Fd-3m MgCu2(111) deposited on P4_2/mnm ZnF2(100), coincidence cell 3 was studied in ML-r²SCAN+rVV10 with HSE06 band edges (remark: this method failed a lab check), where its electron barrier equals 0.92 eV.
Im-3m Li(111) deposited on P2_1/m HfSe3(001) was studied in ML-r²SCAN+rVV10 with HSE06 band edges (remark: this method failed a lab check), where its electron barrier equals 0.08 eV.
Within ML-r²SCAN+rVV10 with HSE06 band edges, Fm-3m VH2(110) deposited on Pmn2_1 Cu2ZnSiS4(110) (remark: this method failed a lab check) is found to have an electron barrier of 1.46 eV.
Pnma PtSi(101) deposited on P6_3/mmc WS2(0001) was studied in ML-r²SCAN+rVV10 with HSE06 band edges (remark: this method failed a lab check), where its electron barrier equals 0.71 eV.